Neural-network predictions for possibly hypothetical materials:

compound & functional & interface energy per unit area [J/m^2] \\
\hline
SrGe/ZnO(000$\bar{1}$) metal-semiconductor junction & ML-r2SCAN meta-GGA & -1.95 \\
Pt$_3$In/AlGaN$_2$(10$\bar{1}$0) metal-semiconductor junction & ML-r2SCAN meta-GGA & 1.56 \\
NiSi/AlGaN$_2$(10$\bar{1}$0) metal-semiconductor junction & ML-r2SCAN meta-GGA & 1.62 \\
TaV$_2$/AlGaAs$_2$(001) metal-semiconductor junction & ML-r2SCAN meta-GGA & 0.40 \\
Mo$_2$S$_3$/AlGaAs$_2$(110) metal-semiconductor junction & ML-r2SCAN meta-GGA & 0.55 \\
ScPd/α-Ga$_2$O$_3$(11$\bar{2}$0) metal-semiconductor junction & ML-r2SCAN meta-GGA & -4.67 \\
NbAl$_3$/InGaAs$_2$(110) metal-semiconductor junction & ML-r2SCAN meta-GGA & 1.24 \\
Y$_5$Ge$_3$/Cd$_2$SeTe(110) metal-semiconductor junction & ML-r2SCAN meta-GGA & -1.16 \\
Au3In on Ge(001) & ML-r2SCAN meta-GGA & 0.46 \\
Zr2Pd on GaN(000-1) & ML-r2SCAN meta-GGA & -0.72 \\
LuSi/InAs(110) metal-semiconductor junction & ML-r2SCAN meta-GGA & -0.15 \\
Mo$_5$Si$_3$/Ge(111) metal-semiconductor junction & ML-r2SCAN meta-GGA & 1.45 \\